Machine-learning estimates, not calculations

Formula, Symmetry, Case, Theory, Remark, Result
wurtzite GaN, -, Y on Ga's site next to interstitial C, ML-HSE06, -, binding energy with pair and constituents neutral 0.39 eV
bixbyite Y2O3, -, vacancy of O next to interstitial Be, ML-HSE06, -, binding energy associated with v_O(+1) + Be_i(+2) → v_O–Be_i(+3) -0.6 eV
m-HfO2, -, P on Hf's site next to Ti on Hf's site, surrogate HSE06, shallow levels aren't counted, thermodynamic charge transition level (0/-2) from the valence band 4.24 eV
orthorhombic Si2N2O, -, C_N-Sb_Si pair, ML-estimated HSE06, -, pair binding energy (C_N(-1) + Sb_Si(-1) → C_N–Sb_Si(-2)) -0.39 eV
monoclinic ZrO2, -, P at a Zr site paired with a Cu atom at an interstitial site, ML-estimated HSE06, -, binding energy (attraction positive) for P_Zr(+1) + Cu_i(+3) → P_Zr–Cu_i(+4) 0.61 eV
SiC, P63mc, "vanadium migration by the interstitial mechanism, 4H, charge +1", ML-predicted HSE06, -, migration barrier 2.9 eV
Si, Fd-3m, "migration of interstitial Sb, diamond-cubic, charge +3", ML-HSE06, -, activation energy for migration 1.6 eV
"hafnon, HfSiO4", -, niobium substituting for silicon beside substitutional aluminum on the hafnium sublattice, surrogate HSE06, -, energy released by the reaction Al_Hf(-1) + Nb_Si(-1) → Al_Hf–Nb_Si(-2) 0.17 eV
wurtzite BeO, -, B on Be's site next to Ge on Be's site, surrogate HSE06, -, "energy lowering upon pairing, B_Be(+1) + Ge_Be(0) → B_Be–Ge_Be(+1) 0.48 eV"
bulk 2H-MoS2, -, Te on S's site next to Ti on Mo's site, surrogate HSE06, -, binding energy (positive if they attract) (Te_S(0) + Ti_Mo(-2) → Te_S–Ti_Mo(-2)) 0.13 eV
alpha-Al2O3, R-3c, nearest-neighbour pair of a single Lu atom replacing Al and La substituting for Al, ML-estimated HSE06, shallow levels aren't counted, ε(0/-1) measured down from the conduction band edge 0.18 eV
SrTiO3, I4/mcm, "interstitial F atom [-1], tetragonal", ML-HSE06, -, energy barrier for diffusion (excluding formation) 0.85 eV
wurtzite ZnO, -, B at a Zn site next to a Zn vacancy, surrogate HSE06, -, binding energy in the neutral charge state 2.88 eV
BAs, -, "Br_int carrying total charge +1, zinc-blende", ML-estimated r2SCAN, -, kinetic barrier to long-range diffusion 1.65 eV
"Hf0.5Zr0.5O2 in hafnia's polar orthorhombic form, with Hf and Zr in alternate (001) planes", -, germanium replacing a hafnium atom next to a scandium atom occupying a hafnium site, ML-predicted HSE06, -, binding energy (positive if they attract) (Ge_Hf(+1) + Sc_Hf(0) → Ge_Hf–Sc_Hf(+1)) 0.28 eV
h-BN, -, interstitial Cr beside Al replacing a B atom, estimated HSE06, shallow levels aren't counted, +2/+1 level below the conduction band minimum 4.02 eV
zinc-blende GaSb, F-43m, single Li interstitial and a vacancy left by a missing Sb atom on neighbouring sites, surrogate HSE06, shallow levels aren't counted, 0/-1 ionization level above the VBM 0.65 eV
rock-salt MgO, -, Co on interstitial sites [-1], ML-estimated HSE06, -, migration barrier 0.6 eV
InGaZnO4, P2/m, "Ag atom occupying an In site paired with B in place of one In atom, an ordered alloy", estimated HSE06, -, reaction energy gain for Ag_In(+1) + B_In(+1) → Ag_In–B_In(+2) 0.53 eV
ceria (CeO2), Fm-3m, "complex of Al in place of one Ce atom and an extra, interstitial Fe atom", surrogate HSE06, shallow levels aren't counted, ε(+1/0) above the valence band maximum 2.62 eV
zinc-blende GaAs, F-43m, complex of Fe in place of one Ga atom and a Sr atom occupying a Ga site, estimated HSE06, -, stabilization energy of the pair in Fe_Ga(0) + Sr_Ga(0) → Fe_Ga–Sr_Ga(0) 0.32 eV
zinc-blende InP, F-43m, one N atom in place of a host P atom as a nearest neighbour of F substituting for P, surrogate HSE06, -, stabilization energy of the pair in F_P(+1) + N_P(0) → F_P–N_P(+1) 0.31 eV
ZrSiO4, I41/amd, S on O's site next to Ta on Si's site, surrogate HSE06, -, charge-neutral pair binding energy 0.51 eV
α-quartz GeO2, P3121, single Cu interstitial immediately neighbouring a vacancy left by a missing O atom, ML-estimated HSE06, shallow levels aren't counted, ε(+3/+1) above the valence band maximum 1.78 eV
rutile SnO2, -, Li on Sn's site next to N on O's site, estimated HSE06, -, pair binding energy at total charge -1 1.76 eV
"In0.5Ga0.5As, with In and Ga in alternate (001) planes (the real alloy is mostly random)", -, Fe on Ga's site next to Mg on In's site, estimated HSE06, shallow levels aren't counted, 0/-1 level relative to the VBM 0.15 eV
wurtzite AlN, -, indium replacing an aluminum atom paired with manganese at an aluminum site, ML-estimated HSE06, -, binding energy (positive if they attract) (In_Al(0) + Mn_Al(-1) → In_Al–Mn_Al(-1)) -0.02 eV
rhombohedral LaAlO3, -, Li_i defect immediately neighbouring substitutional Si on the La site, surrogate HSE06, -, energy released by the reaction Si_La(-1) + Li_i(+1) + 2 e⁻ → Si_La–Li_i(-2) 1.03 eV
zinc-blende SiGe, -, "Se on the Ge site beside B replacing a Ge atom, an ordered alloy", estimated HSE06, shallow levels aren't counted, energy of the 0/-1 transition above the valence band top 1 eV
α-quartz SiO2, -, Al on Si's site next to a vacancy of Si, ML-HSE06, shallow levels aren't counted, transition level for -1/-2 relative to the VBM 4.63 eV
cubic diamond (C), -, Be on C's site next to interstitial Cu, ML-estimated HSE06, shallow levels aren't counted, transition level above valence band (+1/0) 0.56 eV
zinc-blende CdTe, -, Ca substituting for Cd next to a single As atom replacing Te, ML-predicted HSE06, -, binding energy evaluated at the valence band's top 0.33 eV